Estimates for ideal, clean interfaces

Ti(0001) on ReB2(10−10) (rhenium diboride structure) was studied in ML-estimated r2SCAN+rVV10 (remark: this method has passed no lab check, and failed one on pairs that react), where its work of separation (WoS) equals 6 J/m2. Within ML-estimated r2SCAN+rVV10, D0a Cu$_{3}$Al(100) covered by monoclinic niobium diarsenide (001) is found to have a work of interfacial separation of 2.8 J/m2. Within ML-estimated r2SCAN+rVV10, hexagonal manganese arsenide (10$\bar{1}$0) covered by cubic ZrRh$_{3}$(111) is found to have a work of interfacial separation of 2.8 J/m2. Within ML-estimated r2SCAN+rVV10, cubic LaMg$_{2}$(111) covered by orthorhombic Cu$_{2}$SnTe$_{3}$(101) is found to have a work of interfacial separation of 2 J/m2. Within ML-estimated r2SCAN+rVV10, Pm-3m YZn(110) on I-42d CuInSe2(110) (remark: this method failed a lab check: work of separation) is found to have a work of interfacial separation of 1.9 J/m2. Within ML-estimated r2SCAN+rVV10, rhombohedral barium titanate (11$\bar{2}$0) covered by monoclinic Bi$_{2}$In$_{4}$S$_{9}$(001) is found to have a work of interfacial separation of 1.1 J/m2. C2/m TaSb2(20-1) on R3m GeTe(11-20) was studied in ML-estimated r2SCAN+rVV10 (remark: this method failed a lab check: work of separation), where its work of interfacial separation equals 0.6 J/m2. Within ML-estimated r2SCAN+rVV10, orthorhombic rhodium(III) sulfide (100) covered by FeB-type titanium monoboride (001) (remark: this method failed a lab check: work of separation) is found to have a work of interfacial separation of 3.6 J/m2. Within ML-estimated r2SCAN+rVV10, a film of scandium(0001) on Sr-terminated strontium zirconate (010) (orthorhombic perovskite type) (remark: this method failed a lab check: a work of adhesion's change between two substrates) is found to have a work of separation (WoS) of 1.4 J/m2. cubic zirconium nitride (100) covered by orthorhombic Fe$_{3}$Al$_{2}$Si$_{4}$(021) was studied in ML-estimated r2SCAN+rVV10, where its work of interfacial separation equals 2.4 J/m2. Fm-3m TiN(100) on Fm-3m AcH2(111) was studied in ML-estimated r2SCAN+rVV10, where its work of interfacial separation equals 1 J/m2. Within ML-estimated r2SCAN+rVV10, hexagonal ruthenium(0001) covered by α-Co$_{2}$Si(100) is found to have a work of interfacial separation of 4.7 J/m2. cuprite cuprous oxide (111) covered by orthorhombic silver sulfate (001) was studied in ML-estimated r2SCAN+rVV10, where its work of interfacial separation equals 1.4 J/m2. Within ML-estimated r2SCAN+rVV10, cubic YPd$_{3}$(111) covered by B1 thorium monoselenide (100) is found to have a work of interfacial separation of 2.1 J/m2. Within ML-estimated r2SCAN+rVV10, cubic beryllium selenide (111)A covered by trigonal SrZn$_{2}$P$_{2}$(0001) is found to have a work of interfacial separation of 0.7 J/m2. body-centered cubic molybdenum(110) covered by orthorhombic copper diselenide (010) was studied in ML-estimated r2SCAN+rVV10, where its work of interfacial separation equals 3.4 J/m2. Within ML-estimated r2SCAN+rVV10, Pnma Ni2Si(001) on Cmce CoGe2(111) is found to have a work of interfacial separation of 2.8 J/m2. Within ML-estimated r2SCAN+rVV10, cubic lead telluride (100) covered by cubic Laves phase MgCu$_{2}$(100) (remark: this method failed a lab check: work of separation) is found to have a work of interfacial separation of 1.2 J/m2. rhombohedral NaScO$_{2}$(0001) covered by Fe2P-type palladium silicide (10$\bar{1}$0) was studied in ML-estimated r2SCAN+rVV10 (remark: this method failed a lab check: work of separation), where its work of interfacial separation equals 0.8 J/m2. Within ML-estimated r2SCAN+rVV10, Tl(0001) on La2SiO5(100) (X1 oxyorthosilicate structure) (remark: this method failed a lab check: a work of adhesion's change between two substrates) is found to have a work of separation (WoS) of 0.6 J/m2. Within ML-estimated r2SCAN+rVV10, cubic scandium trialuminide (100) covered by D019 trititanium aluminide (0001) is found to have a work of interfacial separation of 3.5 J/m2. tetragonal FeNi(001) covered by hexagonal chromium aluminum carbide (10$\bar{1}$0) was studied in ML-estimated r2SCAN+rVV10, where its work of interfacial separation equals 3.4 J/m2. Within ML-estimated r2SCAN+rVV10, P6/mmm HfB2(10-11) on Pm-3m LaZn(110) is found to have a work of interfacial separation of 2.8 J/m2. Within ML-estimated r2SCAN+rVV10, a film of potassium(110) on strontium oxide (110) (rock salt type) (remark: this method failed a lab check: a work of adhesion's change between two substrates) is found to have a work of separation (WoS) of 0.8 J/m2. Within ML-estimated r2SCAN+rVV10, tetragonal bismuth oxyfluoride (001) covered by normal spinel magnesium indium sulfide (100) is found to have a work of interfacial separation of 0.4 J/m2. C49 hafnium digermanide (010) covered by trigonal platinum diselenide (0001) was studied in ML-estimated r2SCAN+rVV10, where its work of interfacial separation equals 1.2 J/m2. Pnnm PtGe2(101) on Fm-3m PbSe(100) was studied in ML-estimated r2SCAN+rVV10 (remark: this method failed a lab check: work of separation), where its work of interfacial separation equals 1.3 J/m2. rhombohedral yttrium oxyfluoride (0001) covered by hexagonal Nb$_{3}$S$_{4}$(10$\bar{1}$0) was studied in ML-estimated r2SCAN+rVV10 (remark: this method failed a lab check: work of separation), where its work of interfacial separation equals 0.8 J/m2. P6/mmm AlB2(0001) on Fm-3m HgPo(100) was studied in ML-estimated r2SCAN+rVV10, where its work of interfacial separation equals 1.4 J/m2. Within ML-estimated r2SCAN+rVV10, sillenite-type Bi$_{12}$GeO$_{20}$(110) covered by orthorhombic copper monotelluride (001) (remark: this method failed a lab check: work of separation) is found to have a work of interfacial separation of 0.2 J/m2. Within ML-estimated r2SCAN+rVV10, rhombohedral SrSn$_{2}$As$_{2}$(0001) covered by hexagonal Nb$_{2}$AlC(0001) is found to have a work of interfacial separation of 2 J/m2. Within ML-estimated r2SCAN+rVV10, half-Heusler yttrium platinum antimonide (110) covered by tetragonal V$_{3}$B$_{2}$(201) (remark: this method failed a lab check: work of separation) is found to have a work of interfacial separation of 2.7 J/m2.